These calculated values have been blurred a little, so none is exact

According to approximate HSE, the (Ga_Hf–N_O) defect complex in hafnium zirconate (Pc) (an ordered alloy) (remark: Ga_Hf–N_O(+4) has rearranged away from the named sites; the host may rearrange around N_O(+5); N_O(+5) may not be converged) has an E_bind for Ga_Hf⁻¹ + N_O⁺⁵ -> (Ga_Hf-N_O)⁺⁴ (isolated defects minus complex) of 2.73 eV.
At the approximate HSE level, the (F_O–V_Al) defect complex in theta-aluminum(III) oxide shows a charge-state transition level (-1/-2) referenced to the VBM of 1.8 eV.
According to approximate r²SCAN, Br migration by the interstitial mechanism in HfO2 (P21/c) (monoclinic, charge -1) (remark: The r2SCAN search in 240 sites also met a path whose top is at only about 1.2 eV) has a migration barrier in the (1 0 0) plane of 1.32 eV.
According to approximate HSE, S on N's site next to a vacancy of N in wurtzite AlN (P63mc) has an E_bind for neutral pair from neutral constituents (isolated defects minus complex) of 1.77 eV.
According to approximate HSE, the (Ca_Zr–Si_Zr) defect complex in monoclinic zirconium(IV) oxide (P2₁/c) (remark: the host may rearrange around Ca_Zr–Si_Zr(0); the host may rearrange around Ca_Zr(0)) has an E_bind for neutral pair from neutral constituents (isolated defects minus complex) of 1.59 eV.
According to approximate r²SCAN, Zr migration by the vacancy mechanism in GeO2 (P42/mnm) (rutile, on Ge's site, paired with a vacancy of Ge, charge -4) has a migration energy along [1 1 0] of 2.59 eV.
According to approximate HSE, the (N_O–Hᵢ) defect complex in rocksalt magnesium monoxide has a charge-state transition level (0/-2) referenced to the VBM of 6.45 eV.
At the approximate HSE level, the (N_O–Hᵢ) defect complex in bixbyite diindium trioxide (Ia-3) (remark: N_O–H_i(+4) may not be converged) shows a charge-state transition level (+4/+3) referenced to the VBM of 1.07 eV.
At the approximate HSE level, In on Zn's site next to interstitial H in wurtzite ZnO (P63mc) shows an E_bind for In_Zn⁺¹ + Hᵢ⁺¹ -> (In_Zn-Hᵢ)⁺² (isolated defects minus complex) of -0.77 eV.
According to approximate HSE, the (P_Se–V_Se) defect complex in 2H-tungsten(IV) selenide (P6₃/mmc) (remark: P_Se–v_Se(-2) has its parts in two layers) has a charge-state transition level (-1/-2) referenced to the VBM of 1.2 eV.
At the approximate HSE level, the (Al_Ga–Zn_Ga) defect complex in indium gallium zinc oxide (P2/m) (an ordered alloy) shows a charge-state transition level (0/-1) referenced to the VBM of -0.01 eV.
At the approximate HSE level, the (V_C–V_Si) defect complex in 4H-carborundum (P6₃mc) (remark: v_Si can rearrange into a lower defect) shows an E_bind for V_C⁺¹ + V_Si⁻¹ -> (V_C-V_Si)⁰ (isolated defects minus complex) of 3.73 eV.
According to approximate HSE, the (Fe_Ga–Sc_Ga) defect complex in wurtzite gallium mononitride (P6₃mc) has an E_bind for Fe_Ga⁻¹ + Sc_Ga⁰ -> (Fe_Ga-Sc_Ga)⁻¹ (isolated defects minus complex) of -0.03 eV.